1. Y-Fe-Pd compound Y6FePd (I4/mmm): ML-r2SCAN resistivity times mean free path along best axis 21.0 ×10⁻¹⁶ Ω m²
2. BaSr2Al6In3S18 (Pnma): ML-r2SCAN permittivity at 633 nm (ε1) 5.3
3. UPdCo (P-62m): ML-r2SCAN interband ε2 (1.5 eV) 34.3
4. La3ZnGa3B4 (lanthanum zinc gallium boride) (Imm2): ML-r2SCAN bulk over shear modulus 1.36
5. Ba2PtBi3 (P-3m1): ML-r2SCAN formation energy with spin-orbit coupling -0.77 eV/atom
6. Sc6In5Sn (Cmmm): ML-r2SCAN interband ε2 (1.5 eV) 20.0
7. Sr4ZnCuP4Se16 (C2/m): ML-r2SCAN shifted to the HSE06 gap predicted onset above band gap 0.120 eV
8. La7Tl8Ge8BiS32 (P2_1): ML-r2SCAN+rVV10 distance to the next conduction band 0.02 eV
9. Mg3TeS2 (Fdd2): ML-r2SCAN+rVV10 and r2SCAN largest longitudinal d 6.1 pC/N
10. BaAlSi5O2N7 (P1): ML-r2SCAN hole polaron mass 6.9 m_e
11. Sc-Mg-Rh compound Sc6Mg23Rh (Fm-3m): ML-r2SCAN daylight through a 10 nm film 23.7 %
12. Ca-Ga-Al compound Ca2Ga2Al (C2/m): ML-r2SCAN Debye temperature 362 K
13. K2InNpO6 (potassium indium neptunium oxide) (Fm-3m): ML-r2SCAN distance to the next valence band 0.000 eV
14. Mo3GaSi (Cmmm): ML-r2SCAN Young's modulus 303 GPa
15. Zn-Pt compound Zn3Pt (Pmmn): ML-r2SCAN elastic constant (C13) 104 GPa
16. La-Al-In-Sn compound La2Al4InSn3 (P-4m2): ML-r2SCAN predicted band gap with spin-orbit coupling 0.00 eV
17. BaMn3Fe12O26 (barium manganese iron oxide) (C2/m): ML-r2SCAN Curie Weiss temperature -730 K
18. Re-Cu compound ReCu3 (P4_2/mnm): ML-r2SCAN volume 12.5 Å³/atom
19. SrYGe4 (strontium yttrium germanide) (Immm): ML-r2SCAN interband ε2 (2 eV) 13.7
20. Mg3Pt4B3 (magnesium platinum boride) (I-43d): ML-r2SCAN states at Fermi level 0.183 per eV per atom
21. Na2Te (sodium telluride) (Cmcm), (102) slab: ML-r2SCAN tensile surface stress averaged over directions 0.16 N/m
22. LaMnFeSnN (P2_12_12_1): ML-r2SCAN mean field temperature 997 K
23. Nb5C2 (niobium carbide) (C2/c): ML-r2SCAN interband ε2 (1 eV) 43.3
24. amorphous Hf63Zr29Ti8 oxide: ML-r2SCAN with HSE06's shift (remark: a learned potential made the glass; this method failed a lab check) refractive index at 633 nm 2.146